Neural-network predictions (not first-principles results).

ML-HSE06 run on CuInTa2O8 (C2/c, No. 15) finished: ion-clamped dielectric constant = 5.69